Ba3Mn2InGaO9 (R3m, #160), v_{Ga}× center, Ga-rich conditions; ML-r2SCAN; defect formation enthalpy ΔH_f: 4.91 eV
YAlGe3O9 (R-3, #148), v_{O}× center, O-rich conditions; ML-r2SCAN; defect formation enthalpy ΔH_f: 4.98 eV
Zn9Sc2N8 (P63/mmc, #194), v_{N}× center, N-rich conditions; ML-r2SCAN; defect formation enthalpy ΔH_f: 0.27 eV
SrLaCuN2 (P-3m1, #164), v_{N}× center, N-rich conditions; ML-r2SCAN; defect formation enthalpy ΔH_f: 2.37 eV
CuAg2Au9 (P4/mmm, #123), v_{Ag}× center, Ag-rich conditions; ML-r2SCAN; defect formation enthalpy ΔH_f: 0.61 eV
Mg2Au3As (Cmce, #64), v_{Mg}× center, Mg-rich conditions; ML-r2SCAN; defect formation enthalpy ΔH_f: 1.71 eV
NaFeB2O6 (C2/c), neutral O vacancy, O-rich; ML-r2SCAN; defect formation enthalpy ΔH_f: 0.83 eV
MgCu4ZnIn2 (P4/mmm, #123), v_{Zn}× center, Zn-rich conditions; ML-r2SCAN; defect formation enthalpy ΔH_f: 0.41 eV
Y27MgB53 (P-6m2, #187), v_{Mg}× center, Mg-rich conditions; ML-r2SCAN; defect formation enthalpy ΔH_f: 1.83 eV
Hf6ZnGa2 (P-62m), neutral Ga vacancy, Ga-rich; ML-r2SCAN; defect formation enthalpy ΔH_f: 3.43 eV
LiGd(CO3)2 (C2/c, #15), v_{O}× center, O-rich conditions; ML-r2SCAN+U; defect formation enthalpy ΔH_f: 4.60 eV
V2Os3Pt (P4/mmm, #123), Va_{Pt}× center, Pt-rich conditions; ML-r2SCAN; defect formation enthalpy ΔH_f: 2.46 eV
K3V5O14 (potassium pentavanadate) (P31m, #157), Va_{O}× center, O-rich conditions; ML-r2SCAN; defect formation enthalpy ΔH_f: 2.31 eV
MgCu2GeO4 (P2/c, #13), v_{O}× center, O-rich conditions; ML-r2SCAN+U; defect formation enthalpy ΔH_f: 4.73 eV
MgCu2Sm2 (I4/mmm, #139), v_{Cu}× center, Cu-rich conditions; ML-r2SCAN; defect formation enthalpy ΔH_f: 0.64 eV
GeAsSe (C2/m, #12), v_{Se}× center, Se-rich conditions; ML-HSE06+D3; defect formation enthalpy ΔH_f: 1.63 eV
MgZn4Ga4 (I4/mmm), neutral Zn vacancy, Zn-rich; ML-r2SCAN; defect formation enthalpy ΔH_f: -0.09 eV
TiMoAs2 (Pmc21, #26), v_{As}× center, As-rich conditions; ML-r2SCAN+rVV10; defect formation enthalpy ΔH_f: 3.31 eV
Ba3In3SbSi2O14 (P321, #150), v_{Ba}× center, Ba-rich conditions; ML-r2SCAN; defect formation enthalpy ΔH_f: 10.78 eV
Ra4TiN4 (P-1, #2), v_{N}× center, N-rich conditions; ML-r2SCAN; defect formation enthalpy ΔH_f: 2.15 eV
MgGeN2 (magnesium germanium nitride) (Pna21, #33), v_{Ge}× center, Ge-rich conditions; ML-r2SCAN; defect formation enthalpy ΔH_f: 7.86 eV
MgMoF6 (R-3, #148), v_{Mg}× center, Mg-rich conditions; ML-r2SCAN; defect formation enthalpy ΔH_f: 8.56 eV
ordered Zn0.75Hg0.25S (I-42m, #121), v_{S}× center, S-rich conditions; ML-r2SCAN; defect formation enthalpy ΔH_f: 2.29 eV
Cs2CdTe2 (Ibam, #72), v_{Te}× center, Te-rich conditions; ML-r2SCAN+rVV10; defect formation enthalpy ΔH_f: 2.82 eV
NdNpN3 (R-3c, #167), v_{Np}× center, Np-rich conditions; ML-r2SCAN; defect formation enthalpy ΔH_f: 9.56 eV
Sr2Ac4O5S3 (R-3m), neutral O vacancy, O-rich; ML-r2SCAN; defect formation enthalpy ΔH_f: 6.74 eV
Na3Ce2PuS6 (C2/m, #12), v_{S}× center, S-rich conditions; ML-HSE06+D3; defect formation enthalpy ΔH_f: 4.69 eV
Y2MgCu3Ge4 (P-4m2, #115), v_{Y}× center, Y-rich conditions; ML-r2SCAN; defect formation enthalpy ΔH_f: 3.94 eV
Cs2TcF6 (P-3m1), neutral F vacancy, F-rich; ML-r2SCAN; defect formation enthalpy ΔH_f: 4.82 eV
Tb3Ni4B4Pb3 (I4/mmm, #139), v_{B}× center, B-rich conditions; ML-r2SCAN; defect formation enthalpy ΔH_f: 1.83 eV
Co3Cu3Sn2O8 (Pmmm, #47), v_{Sn}× center, Sn-rich conditions; ML-r2SCAN; defect formation enthalpy ΔH_f: 2.61 eV
Nb5Rh3 (P63/mcm), neutral Nb vacancy, Nb-rich; ML-r2SCAN; defect formation enthalpy ΔH_f: 1.97 eV